Machine-learning estimates, not calculations

We ran estimated HSE06 on one Ba atom in place of a host Zr atom directly beside substitutional Nb on the Zr site in monoclinic ZrO2 and found that its association energy for Ba_Zr(-2) + Nb_Zr(0) → Ba_Zr–Nb_Zr(-2) is 0.2 eV.

We ran surrogate HSE06 on substitutional Be on the Al sublattice paired with a Be_Al substitution in sapphire (Al2O3) and found that its energy gain upon Be_Al(-1) + Be_Al(0) → Be_Al–Be_Al(-1) is 0.37 eV.

We ran ML-estimated HSE06 on platinum substituting for carbon next to interstitial carbon in 4H-SiC and found that its binding energy (Fermi level at the valence band's top) is 0.02 eV.

When the In_Ge-Te_O pair in rutile GeO2 is calculated with estimated HSE06, the binding energy evaluated at the valence band's top is 2.52 eV.

We ran estimated HSE06 on N on O's site next to Na on Zn's site in InGaZnO4 (space group P2/m) (an ordered alloy) and found that its equilibrium binding energy at the conduction band's bottom is -0.85 eV.

When a nearest-neighbor pair of an extra, interstitial sodium atom and a sulfur vacancy in 2H-WS2 is calculated with ML-predicted HSE06, the binding energy (attraction positive) for v_S(-1) + Na_i(+1) + e⁻ → v_S–Na_i(-1) is 0.9 eV.

We ran surrogate HSE06 on Be at a site normally held by Al adjacent to As at a site normally held by N in 2H-AlN and found that its pair binding energy for a Fermi level at mid-gap is 0.61 eV.

When a complex of a S atom occupying an As site and Zr replacing a Ga atom in In0.5Ga0.5As, with In and Ga in alternate (001) planes (the real alloy is mostly random) is calculated with surrogate HSE06, the binding energy (positive if they attract) (S_As(+1) + Zr_Ga(+1) → S_As–Zr_Ga(+2)) is -0.28 eV.